Estimated by a model fitted to DFT

1. film of orthorhombic OsAs2 (101) on tetragonal Cu2ZnSiTe4 (001): surrogate r2SCAN+rVV10 interface separation energy 1.1 J/m2
2. film of cubic AlP (111)A on hexagonal GaS (0001): surrogate r2SCAN+rVV10 interface separation energy 0.3 J/m2
3. film of cubic TlBr (100) on cubic ZnS (110): surrogate r2SCAN+rVV10 interface separation energy 0.4 J/m2
4. film of tetragonal FeNi (001) on hexagonal Li3P (10-10): surrogate r2SCAN+rVV10 (remark: this method failed a lab check: work of separation) interface separation energy 1.3 J/m2
5. P-6m2 WN(10-10) on Pm-3m MgAu(110): surrogate r2SCAN+rVV10 interface separation energy 1.4 J/m2
6. film of rhombohedral LiPb (01-12) on hexagonal Cd (0001): surrogate r2SCAN+rVV10 interface separation energy 0.8 J/m2
7. In (101) in contact with RuO2 (101): surrogate r2SCAN+rVV10 (remark: this method has passed no lab check, and failed one on pairs that react) work of interfacial separation per unit area 1.6 J/m2
8. film of cubic Sc3InN (100) on cubic TiN (100): surrogate r2SCAN+rVV10 interface separation energy 1.6 J/m2
9. film of tetragonal WSi2 (101) on monoclinic Ba2ZnO3 (001): surrogate r2SCAN+rVV10 (remark: this method failed a lab check: work of separation) interface separation energy 1.3 J/m2
10. film of CrB-type TaB (111) on orthorhombic Ti3B4 (001): surrogate r2SCAN+rVV10 interface separation energy 3.7 J/m2
11. film of rhombohedral PtTe (0001) on fcc Pt (111): surrogate r2SCAN+rVV10 interface separation energy 2 J/m2
12. film of orthorhombic YGe (001) on fcc Al (111): surrogate r2SCAN+rVV10 interface separation energy 1.7 J/m2
13. Pnma NiSi(001) on P-3m1 CaZn2P2(0001): surrogate r2SCAN+rVV10 (remark: this method failed a lab check: work of separation) interface separation energy 1.5 J/m2
14. film of orthorhombic HfSi (210) on tetragonal HfO2 (001): surrogate r2SCAN+rVV10 (remark: this method failed a lab check: work of separation) interface separation energy 1.8 J/m2
15. film of tetragonal BaS3 (101) on rhombohedral TlErS2 (0001): surrogate r2SCAN+rVV10 interface separation energy 0.4 J/m2
16. Al3Sc (111) in contact with C54-structured TiSi2 (001): surrogate r2SCAN+rVV10 (remark: this method has passed no lab check, and failed one on pairs that react) work of interfacial separation per unit area 2.9 J/m2
17. film of tetragonal Zr2Ni (110) on cubic MgPd (111): surrogate r2SCAN+rVV10 interface separation energy 3.4 J/m2
18. P-3m1 BaMg2P2(10-11) on P-3m1 CaMg2N2(10-11): surrogate r2SCAN+rVV10 interface separation energy 1 J/m2
19. film of hexagonal YB2 (10-10) on orthorhombic Ca2Sn (001): surrogate r2SCAN+rVV10 (remark: this method failed a lab check: work of separation) interface separation energy 2.3 J/m2
20. TiAl (101) in contact with YB2 (10−11): surrogate r2SCAN+rVV10 (remark: this method has passed no lab check, and failed one on pairs that react) work of interfacial separation per unit area 2.8 J/m2
21. Cmcm LaRh(010) on Pnma CaSnO3(010): surrogate r2SCAN+rVV10 (remark: this method failed a lab check: work of separation) interface separation energy 3.2 J/m2
22. film of monoclinic MgWO4 (11-1) on hexagonal CdSe (10-10): surrogate r2SCAN+rVV10 interface separation energy 0.4 J/m2
23. film of bcc V (100) on cubic LaRu2 (100): surrogate r2SCAN+rVV10 interface separation energy 4.6 J/m2
24. film of orthorhombic YF3 (010) on HfO2 (010) [Pbca]: surrogate r2SCAN+rVV10 interface separation energy 1.4 J/m2
25. film of fcc Au (111) on orthorhombic Ca2Sn (001): surrogate r2SCAN+rVV10 (remark: this method failed a lab check: work of separation) interface separation energy 1.9 J/m2
26. film of tetragonal FePd (101) on perovskite LaRhO3 (110): surrogate r2SCAN+rVV10 (remark: this method failed a lab check: work of separation) interface separation energy 2.2 J/m2
27. film of A15 Nb3Au (100) on fcc Rh (100): surrogate r2SCAN+rVV10 interface separation energy 5.6 J/m2
28. Pt3Sn(111) on LaPO4(001) (monazite structure): surrogate r2SCAN+rVV10 (remark: this method failed a lab check: a work of adhesion's change between two substrates) work of interfacial separation per unit area 0.7 J/m2
29. film of C15 YPt2 (110) on orthorhombic BaSiO3 (001): surrogate r2SCAN+rVV10 (remark: this method failed a lab check: work of separation) interface separation energy 0.9 J/m2
30. film of Mn5Si3-type Y5Si3 (10-10) on hexagonal SrAgP (10-10): surrogate r2SCAN+rVV10 (remark: this method failed a lab check: work of separation) interface separation energy 1.7 J/m2
31. film of antifluorite K2Te (111) on rhombohedral CaPtF6 (01-12): surrogate r2SCAN+rVV10 interface separation energy 0.7 J/m2
32. film of cubic PbSe (100) on rock-salt LiI (100): surrogate r2SCAN+rVV10 interface separation energy 0.5 J/m2